Machine-learning estimates, not calculations

{"compound": "4H-SiC", "system": "nearest-neighbour configuration of the Cl_C substitutional defect and the Mg-on-C substitution", "method": "ML-estimated HSE06", "binding energy (Fermi level at the conduction band's bottom) [eV]": 0.64}
{"compound": "sinoite (Si2N2O)", "system": "B on Si's site next to Ge on Si's site", "method": "surrogate HSE06", "binding energy (positive if they attract) (B_Si(-1) + Ge_Si(-2) → B_Si–Ge_Si(-3)) [eV]": -0.83}
{"compound": "ZB InP", "system": "nearest-neighbour pair of As substituting for In and one Cd atom in place of a host In atom", "method": "estimated HSE06", "complex binding energy for total charge 0 [eV]": 0.37}
{"compound": "wurtzite ZnO", "system": "first-neighbour pair formed by the Cu interstitial and the H_i defect", "method": "estimated HSE06", "binding energy, neutral complex from neutral partners [eV]": -0.16}
{"compound": "rutile TiO2", "space_group": "P42/mnm", "system": "V_O-Mn_i pair", "method": "ML-HSE06", "binding energy (attraction positive) for v_O(0) + Mn_i(0) → v_O–Mn_i(0) [eV]": 0.54}
{"compound": "β-Ga2O3", "system": "nearest-neighbour pair of Si occupying one Ga site and the W_Ga substitutional defect", "method": "ML-estimated HSE06", "binding energy (Fermi level at the host's own trapped hole's level) [eV]": -0.83}
{"compound": "β-Si3N4", "system": "complex of lanthanum on the silicon site and an extra, interstitial chromium atom", "method": "surrogate HSE06", "binding energy associated with La_Si(-1) + Cr_i(+1) → La_Si–Cr_i(0) [eV]": 1.19}
{"compound": "SiGe, ordered as zinc blende (the real alloy is random)", "system": "Hf_Si-S_Ge complex", "method": "surrogate HSE06", "binding energy in the neutral charge state [eV]": 0.95}
{"compound": "wurtzite AlN", "system": "Al_i-Fe_i complex", "method": "estimated HSE06", "binding energy (positive if they attract) (Al_i(+1) + Fe_i(0) → Al_i–Fe_i(+1)) [eV]": 0.94}
{"compound": "fluorite CaF2", "system": "vacancy on the Ca site beside Li at a Ca site", "method": "ML-estimated HSE06", "equilibrium binding energy at the conduction band's bottom [eV]": -0.6}
{"compound": "diamond (C)", "system": "first-neighbour pair formed by a single O atom replacing C and substitutional Au on the C site", "method": "ML-estimated HSE06", "binding energy (Fermi level at the conduction band's bottom) [eV]": 3.22}
{"compound": "HfZrO4", "space_group": "Pc", "system": "nearest-neighbor pair of a Ta atom occupying a Hf site and a Re atom occupying a Zr site, an ordered alloy", "method": "surrogate HSE06", "binding energy of the neutral pair [eV]": 0.47}
{"compound": "silicon", "system": "C_i interstitial beside Pd at a Si site", "method": "ML-estimated HSE06", "binding energy (positive if they attract) (Fermi level at the conduction band's bottom) [eV]": 1.58}
{"compound": "bixbyite Y2O3", "system": "substitutional Cl on the O site and Lu on the Y sublattice side by side", "method": "ML-predicted HSE06", "reaction energy gain for Cl_O(-1) + Lu_Y(0) → Cl_O–Lu_Y(-1) [eV]": 0.36}
{"compound": "antiferrodistortive SrTiO3", "system": "Fe on Ti's site next to interstitial F", "method": "estimated HSE06", "charge-conserving binding energy for Fe_Ti(0) + F_i(-1) → Fe_Ti–F_i(-1) [eV]": 0.21}
{"compound": "bixbyite In2O3", "system": "Hf occupying one In site adjacent to Li at a site normally held by In", "method": "estimated HSE06", "energy released by the reaction Hf_In(+1) + Li_In(+1) → Hf_In–Li_In(+2) [eV]": -0.07}